Estimated by a model fitted to DFT

I41/amd Mo2N(001) on Fm-3m SrO(100) was studied in ML-predicted r²SCAN+rVV10 (remark: this method failed a lab check: work of separation), where its work per unit area to separate the interface into two free surfaces equals 0.8 J m-2.
R-3m CuInO2(01-12) on F-43m LuNiSb(110) was studied in ML-predicted r²SCAN+rVV10, where its work per unit area to separate the interface into two free surfaces equals 2 J m-2.
Within ML-predicted r²SCAN+rVV10, LaSeF(10$\bar{1}$4) (P6$_{3}$/mmc)/ZnTe(100) (F$\bar{4}$3m) is found to have a work per unit area to separate the interface into two free surfaces of 0.6 J m-2.
Within ML-predicted r²SCAN+rVV10, MoN(11$\bar{2}$0) (P6$_{3}$mc)/FeCo(110) (Pm$\bar{3}$m) is found to have a work per unit area to separate the interface into two free surfaces of 3.6 J m-2.
MgRh$_{2}$O$_{4}$(110) (Fd$\bar{3}$m)/Ba$_{2}$CaWO$_{6}$(112) (I4/m) was studied in ML-predicted r²SCAN+rVV10, where its work per unit area to separate the interface into two free surfaces equals 3.3 J m-2.
Within ML-predicted r²SCAN+rVV10, InTe(100) (Fm$\bar{3}$m)/PtCoO$_{2}$(11$\bar{2}$0) (R$\bar{3}$m) is found to have a work per unit area to separate the interface into two free surfaces of 1.6 J m-2.
Within ML-predicted r²SCAN+rVV10, VIr$_{3}$(100) (Pm$\bar{3}$m)/MnS(100) (Fm$\bar{3}$m) (remark: this method failed a lab check: work of separation) is found to have a work per unit area to separate the interface into two free surfaces of 2.5 J m-2.
Within ML-predicted r²SCAN+rVV10, SrSn$_{2}$As$_{2}$(0001) (R$\bar{3}$m)/GaP(110) (F$\bar{4}$3m) (remark: this method failed a lab check: work of separation) is found to have a work per unit area to separate the interface into two free surfaces of 0.5 J m-2.